Surrogate-model predictions

wurtzite GaN in P63mc, In on Ga's site next to interstitial Cu; ML-estimated HSE06; binding energy (positive if they attract) (In_Ga(0) + Cu_i(-1) → In_Ga–Cu_i(-1)) 0.18 eV
CuAu-I ordered InGaAs2, N on the As site next to Ti in place of one Ga atom, an ordered alloy; ML-estimated HSE06; binding energy (positive if they attract) (Fermi level at mid-gap) 0.07 eV
2H-MoS2 in P63/mmc, Re occupying one Mo site paired with Mg at a site normally held by Mo at nearest-neighbour distance; ML-predicted HSE06; binding energy evaluated at the conduction band's bottom 0.66 eV
BN in F-43m, substitutional Cl on the N sublattice paired with a La atom occupying a B site; ML-estimated HSE06; binding energy for all-neutral constituents 1.19 eV
zinc-blende GaAs in F-43m, complex of N on the As site and substitutional Ti on the Ga sublattice; surrogate HSE06; binding energy (positive if they attract) (Fermi level at the valence band's top) 0.04 eV
polar orthorhombic HfO2, nearest-neighbour configuration of interstitial O and Si on the O sublattice; surrogate HSE06; energy released by the reaction Si_O(+4) + O_i(-2) → Si_O–O_i(+2) 3.96 eV
zinc-blende InP, Sc_In-V_In complex; surrogate HSE06; energy lowering upon pairing, Sc_In(0) + v_In(0) → Sc_In–v_In(0) 0.09 eV
Hf0.5Zr0.5O2 in hafnia's polar orthorhombic form, with Hf and Zr in alternate (001) planes, S on O's site next to W on Hf's site; estimated HSE06; pair binding energy (S_O(+2) + W_Hf(+2) → S_O–W_Hf(+4)) -0.09 eV
hexagonal La2O3 in P-3m1, Hf in place of one La atom beside Hf replacing a La atom; surrogate HSE06; fixed-charge binding energy for Hf_La(+1) + Hf_La(+1) → Hf_La–Hf_La(+2) 0.28 eV
diamond cubic Si in Fd-3m, Li_i interstitial beside a Se_Si substitution; estimated HSE06; binding energy at E_F = the valence band's top -0.77 eV
monoclinic ZrO2, nearest-neighbour pair of the W-on-Zr substitution and the Na interstitial; ML-predicted HSE06; complex binding energy with E_F at the host's own trapped hole's level -0.11 eV
germanium, one Te atom in place of a host Ge atom immediately neighbouring Sn at a site normally held by Ge; ML-HSE06; neutral binding energy 0.06 eV
wurtzite ZnO, first-neighbour pair formed by F occupying one O site and Fe at an interstitial site; surrogate HSE06; association energy for F_O(+1) + Fe_i(+2) → F_O–Fe_i(+3) -1.11 eV
sapphire (Al2O3), Li on the Al sublattice as a nearest neighbour of Ca at a site normally held by Al; surrogate HSE06; binding energy (positive if they attract) (Ca_Al(-1) + Li_Al(-1) → Ca_Al–Li_Al(-2)) 0.25 eV
rutile SnO2, extra Cu atom between lattice sites paired with Ca occupying one Sn site at nearest-neighbour distance; ML-predicted HSE06; binding energy (positive if they attract) (Ca_Sn(-2) + Cu_i(+1) → Ca_Sn–Cu_i(-1)) 1.5 eV
InGaZnO4 in P2/m, nearest-neighbour pair of Si substituting for Ga and a vacancy on the Zn sublattice, an ordered alloy; ML-predicted HSE06; energy released by the reaction Si_Ga(+1) + v_Zn(-2) → Si_Ga–v_Zn(-1) 0.9 eV
diamond, As on C's site next to Zn on C's site; ML-estimated HSE06; binding energy for all-neutral constituents 5.16 eV
bixbyite Y2O3, complex of Zn substituting for Y and an O atom at an interstitial site; ML-predicted HSE06; charge-conserving binding energy for Zn_Y(-1) + O_i(0) → Zn_Y–O_i(-1) 0.52 eV
fluorite CeO2, La_Ce substitution next to titanium replacing a cerium atom; ML-estimated HSE06; association energy for La_Ce(-1) + Ti_Ce(0) → La_Ce–Ti_Ce(-1) 0.36 eV
α-quartz SiO2, Br on O's site next to Ca on Si's site; estimated HSE06; binding energy (positive if they attract) (Br_O(+1) + Ca_Si(-1) → Br_O–Ca_Si(0)) 2.97 eV
cubic GaSb, F in place of one Sb atom next to Hf in place of one Ga atom; ML-HSE06; Fermi-level-dependent binding energy at the valence band's top 0.18 eV
β-Si3N4, Ti at a Si site paired with a C_i interstitial; ML-estimated HSE06; binding energy in the neutral charge state 0.83 eV
wurtzite AlN, vacancy on the aluminum site beside iron on the aluminum site; ML-estimated HSE06; binding energy with the Fermi level at mid-gap 0.4 eV
4H-SiC, Ge on Si's site next to Sn on Si's site; ML-predicted HSE06; binding energy for E_F pinned at mid-gap -0.08 eV